Rough figures, taken from calculations and perturbed at random

approximate HSE06 gives substitutional Sn on the Hf site adjacent to H at an interstitial site in baddeleyite-type HfO2 a ε(+1/-1) − E_V of 4.05 eV.